Estimated by a model fitted to DFT

formula  method  W_sep [J/m^2]
P4/nmm BaZrN2(001) on Fd-3m ZnGa2O4(100)  ML-predicted r2SCAN+rVV10  1.91